{"formula": "amorphous As10Te61Ge29", "xc": "ML-r2SCAN with HSE06's shift", "remark": "a learned potential made the glass; this method failed a lab check", "predicted Tauc gap energy ET [eV]": 0.56}
{"formula": "HfSeS glass (atomic ratio Hf:Se:S = 35:30:35)", "xc": "ML-r2SCAN with HSE06's shift", "remark": "a learned potential made the glass; this method failed a lab check", "predicted Tauc gap energy ET [eV]": 2.53}
{"formula": "Hf–La–Si–O glass (23.9 at.% Hf, 7.6 at.% La, 3.1 at.% Si and 65.4 at.% O)", "xc": "ML-r2SCAN with HSE06's shift", "remark": "a learned potential made the glass; this method failed a lab check", "predicted Tauc gap energy ET [eV]": 5.60}
{"formula": "amorphous Si46Al42B12 oxide", "xc": "ML-r2SCAN with HSE06's shift", "remark": "a learned potential made the glass; this method failed a lab check", "predicted Tauc gap energy ET [eV]": 6.53}
{"formula": "amorphous Fe57W29B14 oxide", "xc": "ML-r2SCAN with HSE06's shift", "remark": "a learned potential made the glass; this method failed a lab check", "predicted Tauc gap energy ET [eV]": 4.04}
{"formula": "B–Al–Y–O–N glass (31.3 at.% B, 10.3 at.% Al, 3.1 at.% Y, 32.1 at.% O and 23.2 at.% N)", "xc": "ML-r2SCAN with HSE06's shift", "remark": "a learned potential made the glass; this method failed a lab check", "predicted Tauc gap energy ET [eV]": 4.91}
{"formula": "amorphous B61Si30Sb9 oxide", "xc": "ML-r2SCAN with HSE06's shift", "remark": "a learned potential made the glass; this method failed a lab check", "predicted Tauc gap energy ET [eV]": 5.86}
{"formula": "Si–Al–O–N glass (32.6 at.% Si, 4.9 at.% Al, 42.5 at.% O and 20 at.% N)", "xc": "ML-r2SCAN with HSE06's shift", "remark": "a learned potential made the glass; this method failed a lab check", "predicted Tauc gap energy ET [eV]": 5.58}